A fitted model's guesses for materials that may not exist.

a-Co-B-Al (35 at.% B and 23 at.% Al, balance Co)
functional: ML-DFT (r2SCAN)
remark: a learned potential made the glass; the modulus is about 15% above a fully relaxed glass's
modulus of elasticity in tension: 202 GPa

amorphous Te30Se70
functional: ML-r2SCAN+rVV10
remark: a learned potential made the glass
modulus of elasticity in tension: 14.7 GPa

non-crystalline Se-Te-Ge (23 at.% Te and 20 at.% Ge, balance Se)
functional: ML-r2SCAN+rVV10
remark: a learned potential made the glass
modulus of elasticity in tension: 15.0 GPa

non-crystalline N-Fe-Ni (41 at.% Fe and 9 at.% Ni, balance N)
functional: ML-DFT (r2SCAN)
remark: a learned potential made the glass; the modulus is about 15% above a fully relaxed glass's
modulus of elasticity in tension: 123 GPa

non-crystalline Sb-Y-As (34 at.% Y and 24 at.% As, balance Sb)
functional: ML-r2SCAN+rVV10
remark: a learned potential made the glass
modulus of elasticity in tension: 51.4 GPa

non-crystalline silicon boron germanium magnesium oxide (B/(Si+B+Ge+Mg) = 0.26, Ge/(Si+B+Ge+Mg) = 0.1, Mg/(Si+B+Ge+Mg) = 0.07)
functional: ML-r2SCAN+rVV10
remark: a learned potential made the glass
modulus of elasticity in tension: 51.9 GPa

a-Fe-B-Co (6 at.% B and 6 at.% Co, balance Fe)
functional: ML-DFT (r2SCAN)
remark: a learned potential made the glass; the modulus is about 15% above a fully relaxed glass's
modulus of elasticity in tension: 151 GPa

non-crystalline C:H (44 at.% H, ρ = 1.787 g/cm³)
functional: ML-r2SCAN+rVV10
remark: a learned potential made the glass
modulus of elasticity in tension: 110 GPa

non-crystalline zinc indium germanium silicon oxide (In/(Zn+In+Ge+Si) = 0.21, Ge/(Zn+In+Ge+Si) = 0.13, Si/(Zn+In+Ge+Si) = 0.09)
functional: ML-r2SCAN+rVV10
remark: a learned potential made the glass
modulus of elasticity in tension: 91 GPa

amorphous Ge25Se42Sn17Hf16
functional: ML-r2SCAN+rVV10
remark: a learned potential made the glass
modulus of elasticity in tension: 39.8 GPa

amorphous Ni54Al34Y12 oxide
functional: ML-r2SCAN+rVV10
remark: a learned potential made the glass
modulus of elasticity in tension: 119 GPa

non-crystalline ZrBON (32.9 at.% Zr, 2.9 at.% B, 52.7 at.% O and 11.6 at.% N)
functional: ML-r2SCAN+rVV10
remark: a learned potential made the glass
modulus of elasticity in tension: 141 GPa

non-crystalline strontium silicon aluminum oxide (Si/(Sr+Si+Al) = 0.32, Al/(Sr+Si+Al) = 0.15)
functional: ML-r2SCAN+rVV10
remark: a learned potential made the glass
modulus of elasticity in tension: 66 GPa

amorphous Ta oxynitride with 44% N
functional: ML-r2SCAN+rVV10
remark: a learned potential made the glass
modulus of elasticity in tension: 139 GPa

amorphous Mo6Si82Te12
functional: ML-r2SCAN+rVV10
remark: a learned potential made the glass
modulus of elasticity in tension: 81 GPa

non-crystalline Zr-doped SiO2 (4 cation % Zr)
functional: ML-r2SCAN+rVV10
remark: a learned potential made the glass
modulus of elasticity in tension: 67 GPa

non-crystalline lanthanum strontium oxide (Sr/(La+Sr) = 0.29)
functional: ML-r2SCAN+rVV10
remark: a learned potential made the glass
modulus of elasticity in tension: 65 GPa

non-crystalline silicon aluminum zinc lanthanum oxide (Al/(Si+Al+Zn+La) = 0.19, Zn/(Si+Al+Zn+La) = 0.05, La/(Si+Al+Zn+La) = 0.03)
functional: ML-r2SCAN+rVV10
remark: a learned potential made the glass
modulus of elasticity in tension: 71 GPa

amorphous In50Ca25Si25 oxide
functional: ML-r2SCAN+rVV10
remark: a learned potential made the glass
modulus of elasticity in tension: 86 GPa

non-crystalline yttrium silicon titanium oxide (Si/(Y+Si+Ti) = 0.31, Ti/(Y+Si+Ti) = 0.26)
functional: ML-r2SCAN+rVV10
remark: a learned potential made the glass
modulus of elasticity in tension: 102 GPa

a-Fe-Co-B-P (22 at.% Co, 13 at.% B and 7 at.% P, balance Fe)
functional: ML-DFT (r2SCAN)
remark: a learned potential made the glass; the modulus is about 15% above a fully relaxed glass's
modulus of elasticity in tension: 162 GPa

non-crystalline SiN0.695 (ρ = 2.551 g/cm³)
functional: ML-r2SCAN+rVV10
remark: a learned potential made the glass
modulus of elasticity in tension: 169 GPa

non-crystalline H-C-Si-O (24 at.% C, 23 at.% Si and 8 at.% O, balance H, ρ = 2.290 g/cm³)
functional: ML-r2SCAN+rVV10
remark: a learned potential made the glass
modulus of elasticity in tension: 122 GPa

non-crystalline strontium zirconium aluminum oxide (Zr/(Sr+Zr+Al) = 0.31, Al/(Sr+Zr+Al) = 0.21)
functional: ML-r2SCAN+rVV10
remark: a learned potential made the glass
modulus of elasticity in tension: 79 GPa

non-crystalline Ag-Ge-Sb (38 at.% Ge and 23 at.% Sb, balance Ag)
functional: ML-r2SCAN+rVV10
remark: a learned potential made the glass
modulus of elasticity in tension: 49.8 GPa

amorphous Ti82Cr18 oxynitride with 47% N
functional: ML-r2SCAN+rVV10
remark: a learned potential made the glass
modulus of elasticity in tension: 151 GPa

amorphous Ge42Ga35In23 oxide
functional: ML-r2SCAN+rVV10
remark: a learned potential made the glass
modulus of elasticity in tension: 91 GPa

non-crystalline barium niobium zirconium oxide (Nb/(Ba+Nb+Zr) = 0.31, Zr/(Ba+Nb+Zr) = 0.29)
functional: ML-r2SCAN+rVV10
remark: a learned potential made the glass
modulus of elasticity in tension: 61 GPa

amorphous Al82Co18 oxide
functional: ML-r2SCAN+rVV10
remark: a learned potential made the glass
modulus of elasticity in tension: 156 GPa

amorphous Al40Zn39Ga21 oxide
functional: ML-r2SCAN+rVV10
remark: a learned potential made the glass
modulus of elasticity in tension: 110 GPa

amorphous Si17Ge3As80
functional: ML-r2SCAN+rVV10
remark: a learned potential made the glass
modulus of elasticity in tension: 33.1 GPa

non-crystalline Si0.585C0.415:H (59 at.% H, ρ = 2.104 g/cm³)
functional: ML-r2SCAN+rVV10
remark: a learned potential made the glass
modulus of elasticity in tension: 96 GPa